Machine-learning estimates, not calculations

{"compound": "diamond cubic Si", "space_group": "Fd-3m", "system": "Al on Si's site next to interstitial Mn", "method": "ML-HSE06 hybrid DFT", "pair binding energy for E_F = E_v + E_g/2 (positive = bound) [eV]": 1.04}
{"compound": "wurtzite GaN", "system": "Ga–H complex (Ga_i–H_i)", "method": "estimated HSE06 hybrid DFT", "pair binding energy for E_F = E_v + E_g/2 (positive = bound) [eV]": 0.41}
{"compound": "monoclinic HfO2", "space_group": "P21/c", "system": "Mn–O complex (Mn_i–O_i)", "method": "ML-HSE06 hybrid DFT", "remark": "shallow levels aren't counted", "(3+/2+) triple donor level above the valence band [eV]": 1.59}
{"compound": "hexagonal BN", "system": "Cl–Lu complex (Cl_N–Lu_B)", "method": "ML-estimated HSE06 hybrid DFT", "pair binding energy for Cl_N (q = 0) + Lu_B (q = 0) ⇌ (Cl_N-Lu_B) (q = 0) (positive = bound) [eV]": 1.78}
{"compound": "C", "space_group": "Fd-3m", "system": "Mg on C's site next to Te on C's site", "method": "surrogate HSE06 hybrid DFT", "pair binding energy for Mg_C (q = -1) + Te_C (q = +2) ⇌ (Mg_C-Te_C) (q = +1) (positive = bound) [eV]": 5.01}
{"compound": "α-quartz SiO2", "space_group": "P3221", "system": "C–Sb complex (C_Si–Sb_Si)", "method": "ML-estimated HSE06 hybrid DFT", "pair binding energy for E_F = E_v + E_g/2 (positive = bound) [eV]": 0.58}
{"compound": "alpha-quartz GeO2", "space_group": "P3121", "system": "H–N complex (H_i–N_i)", "method": "ML-estimated HSE06 hybrid DFT", "pair binding energy for H_i (q = +1) + N_i (q = 0) ⇌ (H_i-N_i) (q = +1) (positive = bound) [eV]": 0.99}
{"compound": "cubic Cu2O", "space_group": "Pn-3m", "system": "Cl–Cl complex (Cl_O–Cl_O)", "method": "ML-estimated HSE06 hybrid DFT", "pair binding energy for Cl_O (q = -1) + Cl_O (q = +1) ⇌ (Cl_O-Cl_O) (q = 0) (positive = bound) [eV]": 0.42}
{"compound": "bcc W", "space_group": "Im-3m", "system": "diffusion of the O_W-V_W complex", "method": "ML-r2SCAN meta-GGA", "migration barrier [eV]": 1.79}
{"compound": "LaAlO3", "space_group": "R-3c", "system": "Fe migration by the interstitial mechanism, rhombohedral, charge +2", "method": "ML-estimated HSE06 hybrid DFT", "migration barrier [eV]": 1.97}
{"compound": "α-Al2O3", "system": "Ge–Ni complex (Ge_Al–Ni_i)", "method": "ML-estimated HSE06 hybrid DFT", "pair binding energy for Ge_Al (q = +1) + Ni_i (q = +1) ⇌ (Ge_Al-Ni_i) (q = +2) (positive = bound) [eV]": -0.4}
{"compound": "zincblende AlAs", "system": "Ge–Li complex (Ge_Al–Li_Al)", "method": "surrogate HSE06 hybrid DFT", "remark": "shallow levels aren't counted", "(+/0) donor level above the valence band [eV]": 0.07}